Rough figures, taken from calculations and perturbed at random

approximate HSE06 gives Ca replacing a Hf atom paired with a vacancy on the O site in monoclinic HfO2 a fixed-charge binding energy (q = -1) of 0.62 eV.